Estimated by a model fitted to DFT

surrogate r²SCAN+rVV10 run on P-62m SrP(10-10) on R-3 CaSnF6(01-12) finished: work of separation = 1 J/m²